Neural-network predictions for real and hypothetical materials (not simulated directly).

Q: What does ML-r2SCAN with HSE06 band edges give for the Ni₂B/Ga₂AsSb(001) interface (remark: this method failed a lab check)?
A: The barrier height ΦBn is 0.18 eV.

Task: estimate the ML-r2SCAN with HSE06 band edges result for the WGe₂/GaN(101̄0) interface (remark: this method failed a lab check).
Answer: barrier height ΦBn 0.76 eV

Q: What does ML-r2SCAN with HSE06 band edges give for the Mg₂Cu/Ge(111) interface (remark: this method failed a lab check)?
A: The barrier height ΦBn is 0.56 eV.

Task: estimate the ML-r2SCAN with HSE06 band edges result for ScNi on GaN(10-10) (remark: this method failed a lab check).
Answer: barrier height ΦBn 0.68 eV

Task: estimate the ML-r2SCAN with HSE06 band edges result for AuCu on 6H-SiC(000-1) (remark: this method failed a lab check).
Answer: barrier height ΦBn 1.09 eV

Q: What does ML-r2SCAN with HSE06 band edges give for the Ru₂Si/α-Ga₂O₃(0001) interface (remark: this method failed a lab check)?
A: The barrier height ΦBn is 0.89 eV.

Q: What does ML-r2SCAN with HSE06 band edges give for the WIr₃/AlGaSb₂(001) interface (remark: this method failed a lab check)?
A: The barrier height ΦBn is 0.55 eV.

Task: estimate the ML-r2SCAN with HSE06 band edges result for the TiPt₃/InAlAs₂(001) interface (remark: this method failed a lab check).
Answer: barrier height ΦBn 0.64 eV

Q: What does ML-r2SCAN with HSE06 band edges give for Yb on 3C-SiC(110) (remark: this method failed a lab check)?
A: The barrier height ΦBn is 0.70 eV.

Q: What does ML-r2SCAN with HSE06 band edges give for the Zr₂Si/O-terminated diamond(100) interface (remark: this method failed a lab check)?
A: The barrier height ΦBn is 3.13 eV.

Task: estimate the ML-r2SCAN with HSE06 band edges result for the ZrAl₃/c-BN(001) interface (remark: this method failed a lab check).
Answer: barrier height ΦBn 2.88 eV

Task: estimate the ML-r2SCAN with HSE06 band edges result for the VRh₃/6H-SiC(0001) interface (remark: this method failed a lab check).
Answer: barrier height ΦBn 1.55 eV

Q: What does ML-r2SCAN with HSE06 band edges give for the VB/β-Ga₂O₃(100) interface (remark: this method failed a lab check)?
A: The barrier height ΦBn is 0.10 eV.

Task: estimate the ML-r2SCAN with HSE06 band edges result for the Mg₂Y/AlP(110) interface (remark: this method failed a lab check).
Answer: barrier height ΦBn 0.45 eV

Q: What does ML-r2SCAN with HSE06 band edges give for the ZrSi/Ge(100) interface (remark: this method failed a lab check)?
A: The barrier height ΦBn is 0.48 eV.

Task: estimate the ML-r2SCAN with HSE06 band edges result for the Ti₂Ga/H-terminated diamond(100) interface (remark: this method failed a lab check).
Answer: barrier height ΦBn 4.91 eV

Task: estimate the ML-r2SCAN with HSE06 band edges result for the PtIn₂/β-Ga₂O₃(001) interface (remark: this method failed a lab check).
Answer: barrier height ΦBn 0.98 eV

Task: estimate the ML-r2SCAN with HSE06 band edges result for CaAl2 on diamond(110) (remark: this method failed a lab check).
Answer: barrier height ΦBn 4.19 eV

Task: estimate the ML-r2SCAN with HSE06 band edges result for the Ag₃Sb/β-Ga₂O₃(010) interface (remark: this method failed a lab check).
Answer: barrier height ΦBn 1.14 eV

Q: What does ML-r2SCAN with HSE06 band edges give for the Zr₂Ga/ZnTe(001) interface (remark: this method failed a lab check)?
A: The barrier height ΦBn is 1.25 eV.

Q: What does ML-r2SCAN with HSE06 band edges give for NbCrN on H-terminated diamond(001) (remark: this method failed a lab check)?
A: The barrier height ΦBn is 4.49 eV.

Task: estimate the ML-r2SCAN with HSE06 band edges result for the AuGa/GaN(101̄0) interface (remark: this method failed a lab check).
Answer: barrier height ΦBn 1.00 eV

Task: estimate the ML-r2SCAN with HSE06 band edges result for the ZrGe/Ge(100) interface (remark: this method failed a lab check).
Answer: barrier height ΦBn 0.52 eV

Q: What does ML-r2SCAN with HSE06 band edges give for the RhAs/BP(001) interface (remark: this method failed a lab check)?
A: The barrier height ΦBn is 1.27 eV.

Q: What does ML-r2SCAN with HSE06 band edges give for the PtGe/GaN(0001̄) interface (remark: this method failed a lab check)?
A: The barrier height ΦBn is 1.03 eV.

Q: What does ML-r2SCAN with HSE06 band edges give for the VRh/diamond(100) interface (remark: this method failed a lab check)?
A: The barrier height ΦBn is 3.98 eV.

Q: What does ML-r2SCAN with HSE06 band edges give for the PtSn₄/diamond(111) interface (remark: this method failed a lab check)?
A: The barrier height ΦBn is 4.18 eV.

Q: What does ML-r2SCAN with HSE06 band edges give for the Pt₃Ga/diamond(111) interface (remark: this method failed a lab check)?
A: The barrier height ΦBn is 4.37 eV.

Q: What does ML-r2SCAN with HSE06 band edges give for the RhPb/InAlAs₂(001) interface (remark: this method failed a lab check)?
A: The barrier height ΦBn is 0.63 eV.

Q: What does ML-r2SCAN with HSE06 band edges give for the NbH₂/BeTe(110) interface (remark: this method failed a lab check)?
A: The barrier height ΦBn is 1.65 eV.

Q: What does ML-r2SCAN with HSE06 band edges give for Ni2Si on c-BN(110) (remark: this method failed a lab check)?
A: The barrier height ΦBn is 2.90 eV.

Task: estimate the ML-r2SCAN with HSE06 band edges result for ScNi2Ga on 6H-SiC(000-1) (remark: this method failed a lab check).
Answer: barrier height ΦBn 0.85 eV